# Surrogate-model predictions

compound, space group, functional, effective mass of a hole (m*_h) [mₑ]
K3Cd2Br2F5, "I4/mmm, tetragonal", ML-r2SCAN meta-GGA, 2.77